Surrogate-model predictions

ML-r2SCAN+rVV10 run on C2/m Pt3Si(10-1) on Fm-3m Al(110) finished: work of separation = 3.61 J/m2
ML-r2SCAN+rVV10 run on Au(111) [Fm-3m]/ZnCl2(100) [Pna21] interface (remark: this method failed a lab check: work of separation) finished: work of separation = 0.72 J/m2
ML-r2SCAN+rVV10 run on Ir3Ge7(110) [Im-3m]/BaPbO3(121) [Imma] interface (remark: this method failed a lab check: work of separation) finished: work of separation = 2.32 J/m2
ML-r2SCAN+rVV10 run on Tl(0001) on TaN-ended TaN(10−11) (tungsten carbide structure) (remark: this method has passed no lab check, and failed one on pairs that react) finished: work of separation = 1.55 J/m2